Neural-network predictions for known or invented materials

tetragonal cadmium silicon phosphide (CdSiP2) (I-42d, no. 122), (101) slab, from the bulk band edges
functional: ML-r2SCAN
ionization potential (IP): 5.00 eV